ML-HSE06+SOC predicts that Hg0.1875Zn0.8125S0.25Se0.75/ZnSe0.5Te0.5 on ZnSe(001) (remark: this method failed a lab check) has a hole barrier from the first layer into the second of -0.7 eV.
ML-HSE06+SOC gives In0.6875Ga0.3125As/In0.25Al0.75As on InAs(001) (remark: this method failed a lab check) an electron barrier from the first layer into the second of 0.9 eV.